Rough figures, taken from calculations and perturbed at random

| Formula | Space group | Case | Method | Remark | Result |
|---|---|---|---|---|---|
| tetragonal strontium titanium oxide | - | cobalt interstitial migration, triply positive, unpaired electrons: 2 | approximate r2SCAN meta-GGA | If the spin changes on the way, to 4 unpaired electrons, the barrier in HSE06 could be as low as 1.76 eV | three-dimensional migration energy 1.84 eV |
| tetragonal HfSiO4 (hafnium orthosilicate) | I41/amd | vacancy–hydrogen complex (v(Si)–H(i)) | approximate HSE06 hybrid DFT | the host may rearrange around v_Si–H_i(0); v_Si can rearrange into a lower defect | E_bind for v(Si)^{-} + H(i)^{+} ⇌ (v(Si)–H(i))^{0} (> 0 is attractive) 2.81 eV |